Estimates, from a fitted model

Columns: ML-estimated elastic stiffness c_11 [GPa]; ML-estimated volume per atom [Å³]
RhSi₂, 220, 14.69
Cu0.6601Ca0.2829O, 250, 12.01
Au₀.₇₇Ga₀.₂₃, 150, 16.60
Ti₀.₂Ge₀.₈O₂, 310, 10.04
Rh₁.₀₈Ge₀.₉₄Si₀.₀₆, 280, 14.72
Al₃CoGd₃Si₂, 160, 19.19
Sn0.86In0.14, 63, 27.3
SiAgPd5, 220, 14.94
C₉ErFe₄In₉, 210, 14.73
F₄Re, 66, 13.35
B₂FeO₄, 310, 8.64
Gd1.5Lu0.5O3, 220, 15.27
Mn₀.₂₁₂₈Fe₂.₄₄₇₂Al₀.₁₉O₄, 280, 10.34
Ti₁.₂Ni₀.₈, 220, 14.44
MoCoNi, 350, 12.23
NbPdW, 360, 15.97
O₄Rb₅Tl, 56, 23.3
AlClK₆Te₄, 30, 36.6
FeI3, 25, 35.6
SiZn₂, 140, 17.36
Se₀.₁₅Mo₄.₈₅SiB₂, 460, 12.55
Mn0.04Nb0.96Si2, 370, 14.47
Ga₂Ge₃Mg₃O₁₂, 250, 10.28
Mg₀.₀₈Al₁.₉₉Zn₀.₆₉₅₆Fe₀.₁₈Co₀.₀₄₄₄O₄, 290, 9.57
Co₈In₄Sr₃, 100, 19.62
BaCrO₂, 160, 15.82
Os₁₁Sc₂₀, 180, 19.24
Ca₀.₉₈₂Mn₀.₀₁₈O₂H₂, 100, 10.81
Pb₀.₉In₀.₁, 49, 29.6
Ga₀.₉₂Y₀.₀₈N [No. 186], 300, 11.99
Zr4VIn7, 160, 21.4
BrLiO₃, 67, 13.27